These notes report only estimates from a machine-learned model of what the named methods would give, not calculations or measurements. Some random noise has been added.

With surrogate hybrid DFT (HSE06), the pair binding energy (energy of the isolated neutral defects minus that of the neutral pair) for the B adatom immediately neighbouring a single Cu adatom in monolayer MoSe$_{2}$ is about 1.1 eV.
Turning to the complex formed by a Br-for-O substitution and a Cu-for-Be substitution (Br_O–Cu_Be) in wurtzite beryllium oxide (P63mc), the surrogate hybrid DFT (HSE06) binding energy Eb (isolated defects minus complex) for neutral defects amounts to 5.87 eV.
Estimated complex binding energy for neutral pair from neutral constituents (isolated defects minus complex) for the (H_i–V_Sr) defect complex in antiferrodistortive SrTiO3 (surrogate hybrid DFT (HSE06)): 3.9 eV.
Modelling a tungsten–silicon defect pair (W_{Ge}–Si_{O}) in α-quartz germanium dioxide (P3121, No. 152) with surrogate hybrid DFT (HSE06), one finds that the association energy (isolated defects minus complex) for neutral defects is -0.6 eV.
For As on O's site next to interstitial Sc in α-Al2O3 (R-3c), the complex binding energy (positive means attraction) for neutral pair from neutral constituents at the surrogate hybrid DFT (HSE06) level of theory is 6.17 eV.
